These calculated values have been blurred a little, so none is exact

Within approximate HSE06, a single C atom replacing O with interstitial F as its nearest neighbour in monoclinic HfO2 (remark: C_O–F_i can rearrange into a lower defect; F_i can rearrange into a lower defect) is found to have an energy gain upon C_O(+1) + F_i(-1) → C_O–F_i(0) of 1.64 eV.